# Properties predicted by machine learning for possibly hypothetical materials (not calculations)

La3HoCd3Ga (C2); ML-r²SCAN; reflectance (650 nm): 61 %
La7Sc4InPt4Au2 (R3m); ML-r²SCAN (remark: probably metallic, and in good metals electrons carry most of the heat); minimum lattice thermal conductivity: 0.41 W/(m K)
monoclinic Ba2AsSe4 (#11); ML-r²SCAN+rVV10; states at Fermi level with spin-orbit coupling: 0.20 per eV per atom
FeIrTaNb (P4mm); ML-r²SCAN; states at the Fermi level: 0.70 per eV per atom